Surrogate-model predictions

hafnon, HfSiO4, As_Hf-In_Si pair / surrogate HSE06 / binding energy (positive if they attract) (As_Hf(+1) + In_Si(0) → As_Hf–In_Si(+1)) 0.81 eV
cubic Y2O3, nearest-neighbor pair of Ge replacing an Y atom and Be on the Y site / ML-predicted HSE06 / defect-pair binding energy for Be_Y(0) + Ge_Y(+1) → Be_Y–Ge_Y(+1) 0.8 eV
beta-Si3N4, Be in place of one Si atom next to Sn in place of one Si atom / ML-HSE06 / binding energy at E_F = mid-gap 0.13 eV
Hf0.5Zr0.5O2 in hafnia's polar orthorhombic form, with Hf and Zr in alternate (001) planes, Mn occupying one Zr site paired with the Al_Zr substitutional defect at nearest-neighbour distance / ML-predicted HSE06 / neutral-state association energy 0.6 eV
rutile GeO2 (P42/mnm), iron interstitial beside tantalum substituting for germanium / surrogate HSE06 / complex binding energy for total charge +3 -0.57 eV
wurtzite GaN, O on N's site next to interstitial Li / estimated HSE06 / energy gain upon O_N(+1) + Li_i(+1) + 2 e⁻ → O_N–Li_i(0) -0.33 eV
low quartz (SiO2), Sr substituting for Si paired with a vacancy on the Si sublattice at nearest-neighbour distance / ML-HSE06 / binding energy of the +1 complex 4.59 eV
wurtzite BeO, Ni atom at an interstitial site beside Ca on the Be site / ML-estimated HSE06 / binding energy (positive if they attract) (Ca_Be(0) + Ni_i(+2) → Ca_Be–Ni_i(+2)) 0.41 eV
diamond cubic Si (Fd-3m), complex of the Co_i defect and interstitial Na at nearest-neighbour separation / surrogate HSE06 / binding energy (positive if they attract) (between neutral defects) 0.23 eV
wurtzite AlN, Ge on Al's site next to Sn on Al's site / ML-predicted HSE06 / fixed-charge binding energy for Ge_Al(+1) + Sn_Al(+1) → Ge_Al–Sn_Al(+2) -0.55 eV
zinc-blende InP, 1NN complex of the P vacancy with an extra Cu atom between lattice sites / estimated HSE06 / binding energy for all-neutral constituents 1.37 eV
alpha-Al2O3, first-neighbour pair formed by a single In atom replacing Al and substitutional Y on the Al site / ML-predicted HSE06 / binding energy (positive if they attract) (In_Al(0) + Y_Al(0) → In_Al–Y_Al(0)) 0.05 eV
rhombohedral perovskite LaAlO3, Be_La-Sb_La pair / ML-predicted HSE06 / complex binding energy for total charge +1 0.8 eV
4H-SiC (P63mc), Ge on the C sublattice immediately neighbouring F occupying one C site / estimated HSE06 / binding energy (positive if they attract) (F_C(0) + Ge_C(0) → F_C–Ge_C(0)) 1.12 eV
CuAu-I ordered InGaAs2 (P-4m2), Re_Ga-V_As complex, an ordered alloy / ML-estimated HSE06 / binding energy (positive if they attract) (Re_Ga(0) + v_As(+1) + e⁻ → Re_Ga–v_As(0)) 0.49 eV
ceria (CeO2) (Fm-3m), Ag on Ce's site next to P on Ce's site / ML-predicted HSE06 / pair binding energy (Ag_Ce(-3) + P_Ce(+1) → Ag_Ce–P_Ce(-2)) 1.08 eV
InGaZnO4 (P2/m), vacant Ga site beside Ba on the In site, an ordered alloy / ML-HSE06 / reaction energy gain for Ba_In(-1) + v_Ga(-3) → Ba_In–v_Ga(-4) -0.57 eV
zinc-blende SiGe (F-43m), single Mg atom replacing Si and the Y_Si substitutional defect side by side, an ordered alloy / ML-estimated HSE06 / complex binding energy for total charge -2 0 eV
HfO2 (Pca21), As substituting for Hf immediately neighbouring the Sr-on-Hf substitution / surrogate HSE06 / charge-conserving binding energy for As_Hf(-1) + Sr_Hf(-2) → As_Hf–Sr_Hf(-3) 0.09 eV
cubic BN, Si occupying one B site immediately neighbouring substitutional Ti on the B site / ML-estimated HSE06 / binding energy at E_F = the conduction band's bottom 1.32 eV
diamond (C), single C interstitial and Cd at a site normally held by C side by side / ML-HSE06 / binding energy (positive if they attract) (Cd_C(0) + C_i(0) → Cd_C–C_i(0)) 4.59 eV
monoclinic ZrO2, substitutional Cd on the Zr site immediately neighbouring Hf on the Zr sublattice / ML-HSE06 / binding energy for all-neutral constituents 0.06 eV
beta-Ga2O3 (C2/m), complex of interstitial Mn and an extra, interstitial O atom / estimated HSE06 / pair binding energy (Mn_i(+2) + O_i(+1) → Mn_i–O_i(+3)) 0.24 eV
wurtzite ZnO, 1NN complex of substitutional Si on the Zn site with the Ti-on-Zn substitution / surrogate HSE06 / fixed-charge binding energy (q = +3) -0.94 eV